Mg (0001) deposited on TiC (001)
functional: ML-r2SCAN+rVV10
remark: this method failed a lab check
wetting angle: 1 degrees

Cu2FeBO4 (P-3m1), at 300 K
functional: ML-r2SCAN+U
C_V/V: 2.84 MJ/(m³ K)